Properties predicted by machine learning for possibly hypothetical materials (not simulated directly).

Q: What does ML-r2SCAN+rVV10 give for amorphous Ti45Nb40Si15 oxide (remark: a learned potential made the glass)?
A: The formation energy per atom (E$_{form}$) is -3.04 eV/atom.

Q: What does ML-r2SCAN+rVV10 give for Sb$_{68}$Ge$_{32}$ glass (remark: a learned potential made the glass)?
A: The formation energy per atom (E$_{form}$) is 0.16 eV/atom.

Task: estimate the ML-r2SCAN+rVV10 result for Si$_{0.94}$Al$_{0.06}$O$_{0.57}$N$_{0.93}$ glass (remark: a learned potential made the glass).
Answer: formation energy per atom (E$_{form}$) -1.70 eV/atom

Task: estimate the ML-r2SCAN+rVV10 result for BaO-PbO-Bi$_{2}$O$_{3}$ glass (molar ratio 51.8:44.6:3.6) (remark: a learned potential made the glass).
Answer: formation energy per atom (E$_{form}$) -1.97 eV/atom

Task: estimate the ML-r2SCAN+rVV10 result for amorphous Zr19As15S43Te23 (remark: a learned potential made the glass).
Answer: formation energy per atom (E$_{form}$) -0.57 eV/atom

Q: What does ML-r2SCAN+rVV10 give for SiO$_{2}$-Ta$_{2}$O$_{5}$-La$_{2}$O$_{3}$ glass (molar ratio 63:24:13) (remark: a learned potential made the glass)?
A: The formation energy per atom (E$_{form}$) is -3.14 eV/atom.

Q: What does ML-r2SCAN give for non-crystalline Y$_{36}$Fe$_{34}$Co$_{30}$ (remark: a learned potential made the glass)?
A: The formation energy per atom (E$_{form}$) is 0.05 eV/atom.

Q: What does ML-r2SCAN+rVV10 give for La$_{2}$O$_{3}$-ZrO$_{2}$-B$_{2}$O$_{3}$-HfO$_{2}$ glass (molar ratio 30.2:38.8:13.7:17.3) (remark: a learned potential made the glass)?
A: The formation energy per atom (E$_{form}$) is -3.57 eV/atom.

Q: What does ML-r2SCAN+rVV10 give for amorphous B at 3.534 g/cm³ (remark: a learned potential made the glass)?
A: The formation energy per atom (E$_{form}$) is 0.28 eV/atom.

Q: What does ML-r2SCAN+rVV10 give for SiO$_{2}$-P$_{2}$O$_{5}$-La$_{2}$O$_{3}$-CaO glass (molar ratio 70.6:8.8:8.8:11.8) (remark: a learned potential made the glass)?
A: The formation energy per atom (E$_{form}$) is -3.06 eV/atom.

Q: What does ML-r2SCAN give for P$_{57}$Co$_{18}$B$_{16}$Zr$_{9}$ glass (remark: a learned potential made the glass)?
A: The formation energy per atom (E$_{form}$) is -0.31 eV/atom.

Task: estimate the ML-r2SCAN+rVV10 result for As$_{48}$Se$_{38}$Si$_{14}$ glass (remark: a learned potential made the glass).
Answer: formation energy per atom (E$_{form}$) -0.10 eV/atom

Q: What does ML-r2SCAN+rVV10 give for Al$_{2}$O$_{3}$-Y$_{2}$O$_{3}$-ZrO$_{2}$ glass (molar ratio 48.1:44.2:7.7) (remark: a learned potential made the glass)?
A: The formation energy per atom (E$_{form}$) is -3.55 eV/atom.

Q: What does ML-r2SCAN+rVV10 give for Al$_{2}$O$_{3}$-CaO-GeO$_{2}$ glass (molar ratio 42.9:31.4:25.7) (remark: a learned potential made the glass)?
A: The formation energy per atom (E$_{form}$) is -2.95 eV/atom.

Q: What does ML-r2SCAN+rVV10 give for ZrO$_{2}$/GeO$_{2}$-doped SiO$_{2}$ glass (17 mol% ZrO$_{2}$ and 7 mol% GeO$_{2}$) (remark: a learned potential made the glass)?
A: The formation energy per atom (E$_{form}$) is -2.98 eV/atom.

Q: What does ML-r2SCAN give for non-crystalline Fe$_{61}$P$_{32}$Si$_{7}$ (remark: a learned potential made the glass)?
A: The formation energy per atom (E$_{form}$) is -0.15 eV/atom.

Q: What does ML-r2SCAN+rVV10 give for amorphous Mo77Zr13Bi10 oxide (remark: a learned potential made the glass)?
A: The formation energy per atom (E$_{form}$) is -2.38 eV/atom.

Task: estimate the ML-r2SCAN+rVV10 result for amorphous La83Al17 oxide (remark: a learned potential made the glass).
Answer: formation energy per atom (E$_{form}$) -3.62 eV/atom

Q: What does ML-r2SCAN+rVV10 give for amorphous Co44Y35N21 oxide (remark: a learned potential made the glass)?
A: The formation energy per atom (E$_{form}$) is -2.47 eV/atom.

Q: What does ML-r2SCAN+rVV10 give for BaO glass (remark: a learned potential made the glass)?
A: The formation energy per atom (E$_{form}$) is -2.71 eV/atom.

Task: estimate the ML-r2SCAN result for amorphous Co52P32Y16 (remark: a learned potential made the glass).
Answer: formation energy per atom (E$_{form}$) -0.59 eV/atom

Q: What does ML-r2SCAN+rVV10 give for HfO$_{2}$-MgO glass (molar ratio 73:27) (remark: a learned potential made the glass)?
A: The formation energy per atom (E$_{form}$) is -3.57 eV/atom.

Q: What does ML-r2SCAN+rVV10 give for non-crystalline W$_{74}$P$_{26}$ (remark: a learned potential made the glass)?
A: The formation energy per atom (E$_{form}$) is 0.13 eV/atom.

Task: estimate the ML-r2SCAN result for non-crystalline Fe$_{71}$Ni$_{12}$B$_{11}$C$_{6}$ (remark: a learned potential made the glass).
Answer: formation energy per atom (E$_{form}$) 0.10 eV/atom